Provenance: each value below was estimated by a machine-learned model emulating the named method, and none was calculated or measured. Some random noise has been added.

The ML-predicted r2SCAN meta-GGA film-substrate work of separation (including relaxation, with the impurity remaining on the surface where it is more stable) for In(101)/ZnO(11-20) with Cl at 0.33 monolayer coverage between film and substrate (remark: not checked against measurements) is 0.5 J m-2.
The ML-predicted r2SCAN+rVV10 number for the relaxed work of separation (impurity left on the energetically preferred surface) of Bi(0001) bonded to NiSi(011) with Cl at a coverage of 1.71 ML in between (remark: this method has passed no lab check, and failed one on pairs that react) is 0.5 J m-2.
The ML-predicted r2SCAN+rVV10 relaxed separation work for Bi(0001) on OsB2(110) with 9.0 atoms/nm² of H between them (remark: this method has passed no lab check, and failed one on pairs that react) is 0.54 J m-2.
The table lists the ML-predicted r2SCAN meta-GGA relaxed work of separation (cost per unit area of detaching the film, with the impurity on the more favourable face) for the interface between Cu(001) and W5Si3(101) containing S at a dose of 5.8e14 cm^-2 (remark: not checked against measurements) as 0.8 J m-2.
The relaxed work of separation for a film of Rh(111) on LiNbO3(11-20) with B impurities at 2.4e14 cm⁻² at the interface (remark: not checked against measurements), according to ML-predicted r2SCAN meta-GGA, is about 0.82 J m-2.
Our ML-predicted r2SCAN+rVV10 estimate of the work of separation (relaxed separated slabs minus the joined interface, per unit area, with the impurity on its preferred side) for Au(001) bonded to MoB2(10-14) with O at a coverage of 0.44 ML in between (remark: this method has passed no lab check, and failed one on pairs that react) is 0.98 J m-2.
[ML-predicted r2SCAN meta-GGA] The separation energy per unit area (after relaxation, impurity kept on the side that minimizes the energy) for the Bi(0001)/B-terminated W2B(001) interface with 9.7e14 atoms/cm² of Cl (remark: not checked against measurements) is 0.0 J m-2.
For the interfacial work of separation (both surfaces relaxed, impurity retained by the one that binds it more strongly) of a layer of Au(111) on a substrate of C49-type TiSi2(010) with 13.6 atoms/nm² of S sandwiched between them (remark: this method has passed no lab check, and failed one on pairs that react), ML-predicted r2SCAN+rVV10 yields 0.6 J m-2.
The ML-predicted r2SCAN+rVV10 data give the relaxed work of adhesion for the Ag(111)-on-baddeleyite-type ZrO2(111) interface carrying N impurities at 1.0e15 cm⁻² (remark: this method failed a lab check: a work of adhesion's change between two substrates) as about 0.4 J m-2.
For the Al(001)/Ti-terminated TiB2(0001) interface after the addition of 5.3e14 B atoms per square centimetre (remark: this method has passed no lab check, and failed one on pairs that react), the interfacial work of separation expected from ML-predicted r2SCAN+rVV10 is 3.8 J m-2.
For a film of Y(0001) on MgO(001) with 4.0 atoms of S per square nanometre at the interface (remark: this method failed a lab check: a work of adhesion's change between two substrates), ML-predicted r2SCAN+rVV10 gives the relaxed work of separation (impurity left on the energetically preferred surface) as 0.5 J m-2.
If ML-predicted r2SCAN meta-GGA is used for the TiN(001)/TiSi-terminated Ti5Si3(0001) interface after the addition of F at 1/4 monolayer coverage (remark: not checked against measurements), the resulting relaxed work of adhesion is 0.63 J m-2.
